Machine-learning estimates, not calculations

| Compound | System | Theory | Binding energy at E_F = the valence band's top [eV] |
|---|---|---|---|
| α-Al2O3 | Ga-on-O substitution in the first coordination shell of Zr occupying one Al site | ML-predicted HSE06 | -1.64 |